Estimates, from a fitted model

For each compound: ML-estimated thermal conductivity [W/(cm K)]; ML-estimated melting temperature T_m [kelvin]; ML-estimated average atomic volume [Å³/atom]; ML-estimated ΔH_f [eV per atom]; ML-estimated Debye temperature Θ_D [K]
WHfO4: 0.052 2149 11.49 -2.9 442
Gd0.5Ti0.5: 0.12 1498 24.8 -0.05 231
SmFeBi3: 0.045 1061 25.9 -0.36 153
CuF: 0.023 867 13.38 -1.2 233
Li4ZrSi0.02Ge1.98: 0.020 1203 17.27 -0.48 364
SnS2As4: 0.016 763 23.7 -0.22 208
BiPSe3: 0.009 827 26.5 -0.22 171
ZnGeAs1.96P0.04: 0.073 1097 22.5 -0.22 323